We used a machine-learned model to estimate what the named method would give for every value below; these are not calculations or measurements. Some random noise has been added.

The ML-estimated r2SCAN result for the interface segregation energy (referenced to the dopant inside the semiconductor, negative if the best interface site attracts it) of a single Mn interstitial at the buried interface of CaSi-covered Ge(001) (remark: an idealized interface) is -2.33 eV.
For the pair stabilization energy (energy saved by combining two neutral defects into a neutral complex) of a defect pair in SrTiO3 with As at a site normally held by Ti next to a vacancy left by a missing Sr atom, ML-estimated HSE06 yields 2.70 eV.
Our ML-estimated r2SCAN estimate of the segregation energy (minimum dopant energy over interface sites minus its energy within the semiconductor) for the Se-on-Si substitution where TiSi meets SiGe(110) (remark: an idealized interface) is -2.6 eV.
Entry for Pt(001) in contact with antifluorite-type Li2O(110) across an interface containing N at 4.5 atoms per nm² (remark: this method failed a lab check: a work of adhesion's change between two substrates): ML-estimated r2SCAN+rVV10 impurity-modified work of separation = 1.28 J/m2.
For reference, the ML-estimated r2SCAN impurity-modified work of separation for CuAu(101) on Hf-ended aluminium diboride-type HfB2(0001) with 0.83 ML of S where the two meet (remark: not checked against measurements) is about 0.8 J/m².
For a system consisting of an extra C atom between lattice sites at the plane of contact between ZrGe2 and SiGe(001) (remark: an idealized interface), the ML-estimated r2SCAN interfacial dopant segregation energy is about -2.00 eV.
The ML-estimated HSE06 data give the defect-pair binding energy for the nearest-neighbour configuration of interstitial F and Sn on the Si sublattice in 3C-SiC (remark: all defects neutral) as 0.9 eV.
For the bulk-to-interface transfer energy (dopant energy at the best interface site minus that in the semiconductor) for the C_i defect where CoSi (FeSi type) meets SiGe(110) (remark: an idealized interface), the ML-estimated r2SCAN value is -2.18 eV.
The entry for one Ni atom in an interstitial position at the plane of contact between amorphous Zr0.6Tm0.4O1.54N0.17 and Si(001) (remark: an idealized interface; a learned potential made the glass) records the ML-estimated r2SCAN dopant segregation energy as about -1.9 eV.
Turning to an extra vanadium atom between lattice sites at the interface of Si(001) with an overlayer of Mo3Ge (remark: an idealized interface), the ML-estimated r2SCAN segregation energy per atom (most stable interface position minus a position inside the semiconductor) amounts to about -2.69 eV.
Density functional theory with ML-estimated HSE06 puts the neutral complex binding energy for the S_O substitutional defect next to one Zn atom in an interstitial position in rutile TiO2 at 0.38 eV.
The entry for SiGe, ordered as zinc blende (the real alloy is random) with Mg substituting for Ge sitting right next to interstitial Na (remark: all defects neutral) records the ML-estimated HSE06 defect-pair binding energy as about 1.54 eV.
The table lists the ML-estimated r2SCAN dopant segregation energy for the S-on-Si substitution located at the Si(111)/Pd boundary (remark: an idealized interface) as about -1.3 eV.
The ML-estimated HSE06 value of the pair binding energy (energy of the isolated neutral defects minus that of the neutral pair) for GaP with a single Ag interstitial sitting right next to Bi on the Ga sublattice is 0.55 eV.
For the nearest-neighbour configuration of Fe on a host lattice site and the Sr_Ge substitutional defect in germanium, the pair stabilization energy (energy saved by combining two neutral defects into a neutral complex) at the ML-estimated HSE06 level of theory is 2.0 eV.
This section concerns a film of Ga(010) on rutile-type MgF2(100) with 7.1 atoms/nm² of Mg at the interface (remark: not checked against measurements), whose interfacial work of separation (both surfaces relaxed, impurity retained by the one that binds it more strongly) in ML-estimated r2SCAN is about 0.5 J/m².
When interstitial Ru where amorphous Sc0.9Hf0.1O1.55 meets Si(001) (remark: an idealized interface; a learned potential made the glass) is treated with ML-estimated r2SCAN, the interface segregation energy (referenced to the dopant inside the semiconductor, negative if the best interface site attracts it) is -0.13 eV.
For one Pd atom in an interstitial position immediately neighbouring Ta at a site normally held by Si in SiGe (F-43m), the binding energy (cost of moving the two defects far apart, all species neutral) at the ML-estimated HSE06 level of theory is 1.7 eV.
